Machine-learning estimates, not calculations

We ran ML-estimated r2SCAN+rVV10 on P2₁/m zirconium tritelluride (001) on P6₃/mmc rhenium(0001) and found that its work of separation W_sep is 1.75 J m⁻².

We ran ML-estimated r2SCAN+rVV10 on P-3m1 Sb2Te(0001) on Pnma PtSi(011) and found that its work of separation W_sep is 0.81 J m⁻².

When P4/mmm PdHg(101) on I4/mcm pentaniobium trisilicide (100) is calculated with ML-estimated r2SCAN+rVV10, the work of separation W_sep is 2.94 J m⁻².

When P6̄m2 tungsten mononitride (101̄0) on Fddd scandium(III) sulfide (001) is calculated with ML-estimated r2SCAN+rVV10 (remark: this method failed a lab check: work of separation), the work of separation W_sep is 0.64 J m⁻².

When P4₂/mnm molybdenum dioxide (100) on P4̄2₁c tetrapalladium sulfide (100) is calculated with ML-estimated r2SCAN+rVV10, the work of separation W_sep is 1.46 J m⁻².

When I4/mmm tungsten disilicide (110) on I4/mmm Y₂BiO₂(103) is calculated with ML-estimated r2SCAN+rVV10, the work of separation W_sep is 1.71 J m⁻².

We ran ML-estimated r2SCAN+rVV10 on Pm3̄m tetrairon nitride (111) on I4/mcm cobalt distannide (100) and found that its work of separation W_sep is 2.55 J m⁻².

When I4/mmm Ca₄P₂O(001) on P3₁21 boron oxide (011̄1) is calculated with ML-estimated r2SCAN+rVV10, the work of separation W_sep is 0.81 J m⁻².